ML estimates for real and hypothetical materials:

- H17C31NO3F7 in #58: ML-r2SCAN+rVV10 formation energy -0.38 eV/atom
- UHI6 in P-1: ML-r2SCAN+rVV10 formation energy -0.68 eV/atom